Approximate values from a learned model for possibly hypothetical materials (not calculations)

With ML-HSE06 hybrid DFT, we obtain for an InNiO7Sc3(10-10) slab in P6_3 (from the bulk band edges) an IP of 6.50 eV.